Approximate values from a learned model (not calculations):

Q: What does ML-r²SCAN give for Mo3Os in contact with GaSb(110)?
A: The γ_int is 1.16 J/m².

Q: What does ML-r²SCAN give for La2Y6Sc3SiPt2 (Immm, #71)?
A: The incompressibility is 55 GPa.

Task: estimate the ML-r2SCAN+rVV10 result for amorphous Sb31Zn69 alloy (remark: a learned potential made the glass).
Answer: formation energy relative to the pure elements 0.13 eV atom⁻¹

Task: estimate the ML-r2SCAN with HSE06 band edges result for N on Ga's site in Ba2Ga6O11 (Pnnm) (in the growth that favours it most) (remark: further charges may be stable).
Answer: defect formation energy at mid-gap 4.88 eV